Neural-network predictions for possibly hypothetical materials:

Formula & Symmetry & Theory & Estimated band gap [eV] \\
\hline
Sr2EuTaO6 & R-3 & ML-DFT-HSE06 & 3.75 \\
PbNi(TeO3)2 & Pnma & ML-PBE0 & 4.57 \\
CuZnNiO₃ & P3m1 & ML-DFT-HSE06 & 1.96 \\
ThOAt2 & P63/mmc & ML-HSE06+D3 & 2.49 \\
Sr₂Ag₃AuSn₄ & P4̄m2 & ML-DFT-HSE06 & 0.00 \\
CaCuScSe₃ & Cmcm & ML-G0W0 with spin-orbit coupling & 1.59 \\
NaTe₂ & I4/mmm & ML-DFT-HSE06 & 0.00 \\
Li₃V₄B₁₀F₂ & R3̄m & ML-DFT-HSE06 & 0.00 \\
Hf₈Mg₄AuN₇ & Pm & ML-DFT-HSE06 & 0.00 \\
Se16H11NO & P-1 & ML-DFT-HSE06 & 2.21 \\
Cu₂MgTiSe₄ & Imm2 & ML-DD-RSH-CAM & 1.68 \\
RbTlZrS₃ & P2₁/m & ML-DFT-HSE06 & 1.84 \\